Rough figures, taken from calculations and perturbed at random.

For the Mg-La pair (Mg_Hf–La_Zr) in ordered Hf0.5Zr0.5O2 (Pc, compositionally ordered alloy) (remark: the host may rearrange around La_Zr–Mg_Hf(+1); the host may rearrange around Mg_Hf(+1); a lower state of Mg_Hf(+1) may be missing), we find the approximate HSE06 hybrid DFT binding energy (positive if they attract) (La_Zr(0) + Mg_Hf(+1) → La_Zr–Mg_Hf(+1)) to be 1.72 eV.
Question: For the O-Ga pair (O_C–Ga_Si) in 4H-silicon carbide, what is the binding energy (positive if they attract) (Fermi level at the valence band's top) in approximate HSE06 hybrid DFT? Answer: about 1.54 eV.
For a system consisting of the vacancy-N pair (V_La–N_O) in rhombohedral LAO, the approximate r2SCAN meta-GGA binding energy (positive if they attract) (N_O(+3) + v_La(-2) → N_O–v_La(+1)) is about 3.4 eV.
If you need the binding energy (positive if they attract) (Al_B(0) + O_N(0) → Al_B–O_N(0)) for the O-Al pair (O_N–Al_B) in h-boron nitride, approximate HSE06 hybrid DFT gives 2.2 eV.
Our approximate PBE0 estimate of the binding energy (positive if they attract) (Ga_Zn(+1) + S_O(0) → Ga_Zn–S_O(+1)) for the S-Ga pair (S_O–Ga_Zn) in wurtzite zinc(II) oxide is -0.3 eV.
The approximate PBE0 prediction for the binding energy (positive if they attract) (Zr_La(+1) + v_O(+1) → Zr_La–v_O(+2)) of the vacancy-Zr pair (V_O–Zr_La) in hexagonal lanthana is about 0.4 eV.
Note on B on Si's site next to B on Si's site in Si2N2O (Cmc21) (remark: the host may rearrange around B_Si–B_Si(+1)): binding energy (positive if they attract) (B_Si(0) + B_Si(+1) → B_Si–B_Si(+1)) with approximate r2SCAN meta-GGA is 1.5 eV.
Going by approximate HSE06 hybrid DFT, the binding energy (positive if they attract) (Fermi level at the conduction band's bottom) for the H-Al pair (H_i–Al_Si) in 4H-silicon carbide should be 0.0 eV.
For a system consisting of the N-Li pair (N_O–Li_Zn) in wurtzite zinc(II) oxide (P63mc) (remark: Li_Zn probably holds its hole too weakly here), the approximate PBE0 binding energy (positive if they attract) (Li_Zn(-1) + N_O(0) → Li_Zn–N_O(-1)) is about 0.41 eV.
If you need the binding energy (positive if they attract) (Zr_Y(+1) + v_Y(+1) → Zr_Y–v_Y(+2)) for the vacancy-Zr pair (V_Y–Zr_Y) in cubic yttria (remark: the host may rearrange around Zr_Y–v_Y(+2); the host may rearrange around v_Y(+1)), approximate HSE06 hybrid DFT gives about 0.1 eV.
